Surrogate-model predictions

crystal  method  remark  ideal work of separation [J m⁻²]
Mn5Si3-type Y5Si3(0001)/zinc-blende AlSb(111)A interface  estimated r²SCAN+rVV10  this method failed a lab check: work of separation  2.2
trigonal SiTe2(01-11)/rhombohedral RbLaO2(10-14) interface  estimated r²SCAN+rVV10  this method failed a lab check: work of separation  0.5